Estimates, from a fitted model

# ML-estimated band gap [eV]; ML-estimated thermal conductivity [W/m·K]
K2HgSe2(H2O)2: 2.41, 0.90
Cs2ZrPt3Se6: 1.19, 1.05
Nd6CoGe2S12.6Se1.4: 1.86, 1.02
Cs3As1.7Bi0.3Cl9: 2.95, 0.380
Li4MnGa8GeO17: 4.04, 4.59
Ca2ZnGe2S6O: 3.46, 1.28
Zn0.85Hg0.15Sb: 0.52, 1.93
Pr2ICl0.96F0.04O2: 4.59, 2.25
LuTl0.75Cl2.25: 2.62, 9.1
LuCuTe2O8: 2.56, 2.99
YbMg1.9Zn0.1Bi2: 0.23, 2.37
trigonal CaCd1.94Mg0.06P2 (P-3m1): 1.58, 3.15
Cs2NbCuTe4: 1.47, 0.80
ZnAl0.2Ga1.8Se4: 2.55, 3.00
Ge0.85Si0.15Se2: 2.23, 1.58
K4Al2.4Ga1.6Si19: 1.09, 10.2